TbGaB₆As₂Au [Fm-3m, #225]
functional: ML-r2SCAN meta-GGA
reflectance (633 nm): 40 %